Surrogate-model predictions

Zr$_{5}$Al$_{3}$C(10-10)/Ru(10-10)
functional: ML-estimated r²SCAN+rVV10
work of interfacial separation: 4.62 J/m²

TiSi$_{2}$(111) (Fddd)/tetragonal YSi$_{2}$(001)
functional: ML-estimated r²SCAN+rVV10
work of interfacial separation: 2.01 J/m²

Mo$_{3}$Al$_{2}$C(100)/Li(100)
functional: ML-estimated r²SCAN+rVV10
work of interfacial separation: 2.5 J/m²

CuAu$_{3}$(100)/BaHBr(001)
functional: ML-estimated r²SCAN+rVV10
remark: this method failed a lab check: work of separation
work of interfacial separation: 0.55 J/m²

CsBr(110)/ZnGa$_{2}$O$_{4}$(110)
functional: ML-estimated r²SCAN+rVV10
work of interfacial separation: 0.53 J/m²

Mg(0001)/AgAlSe$_{2}$(103)
functional: ML-estimated r²SCAN+rVV10
remark: this method failed a lab check: work of separation
work of interfacial separation: 0.99 J/m²

Zr$_{2}$InN(0001)/GaAs(110)
functional: ML-estimated r²SCAN+rVV10
remark: this method failed a lab check: work of separation
work of interfacial separation: 2.86 J/m²

V$_{3}$Si(100)/Na(100)
functional: ML-estimated r²SCAN+rVV10
work of interfacial separation: 1.31 J/m²

Er(0001)/Be(10-10)
functional: ML-estimated r²SCAN+rVV10
work of interfacial separation: 3.15 J/m²

KSmS$_{2}$(10-14)/Ba$_{3}$TiS$_{5}$(001)
functional: ML-estimated r²SCAN+rVV10
work of interfacial separation: 0.58 J/m²

Ru(0001)/Ge(100)
functional: ML-estimated r²SCAN+rVV10
remark: this method failed a lab check: work of separation
work of interfacial separation: 3 J/m²

Pd$_{2}$B(101)/Y$_{3}$Ge$_{4}$(001)
functional: ML-estimated r²SCAN+rVV10
work of interfacial separation: 2.56 J/m²

ZrTe(10-10)/YPd$_{3}$(100)
functional: ML-estimated r²SCAN+rVV10
work of interfacial separation: 1.76 J/m²

TlI(010)/BeSe(110)
functional: ML-estimated r²SCAN+rVV10
work of interfacial separation: 0.28 J/m²

Rh$_{2}$O$_{3}$(100)/WO$_{3}$(001)
functional: ML-estimated r²SCAN+rVV10
work of interfacial separation: 1.06 J/m²

Ag(111)/PtSe$_{2}$(0001)
functional: ML-estimated r²SCAN+rVV10
work of interfacial separation: 0.93 J/m²

FePd(101)/LaRhO$_{3}$(110)
functional: ML-estimated r²SCAN+rVV10
remark: this method failed a lab check: work of separation
work of interfacial separation: 2.15 J/m²

Ge(110)/RbNdSe$_{2}$(10-11)
functional: ML-estimated r²SCAN+rVV10
work of interfacial separation: 0.71 J/m²

ilmenite-type CaSnO$_{3}$(0001)/K$_{3}$As(0001)
functional: ML-estimated r²SCAN+rVV10
work of interfacial separation: 1.28 J/m²

ScNi$_{2}$(100)/TaNi$_{3}$(010)
functional: ML-estimated r²SCAN+rVV10
work of interfacial separation: 4.34 J/m²

TiAl(101) in contact with bixbyite-type Sc$_{2}$O$_{3}$(110)
functional: ML-estimated r²SCAN+rVV10
remark: this method failed a lab check: a work of adhesion's change between two substrates
work of separation (WoS): 1.58 J/m²

CaH$_{2}$(100)/GaF$_{3}$(10-14)
functional: ML-estimated r²SCAN+rVV10
work of interfacial separation: 2.02 J/m²

WC(10-10)/TiGa$_{3}$(001)
functional: ML-estimated r²SCAN+rVV10
work of interfacial separation: 3.98 J/m²

Be(0001) in contact with rock salt-type ScN(001)
functional: ML-estimated r²SCAN+rVV10
remark: this method failed its lab check
work of separation (WoS): 1.35 J/m²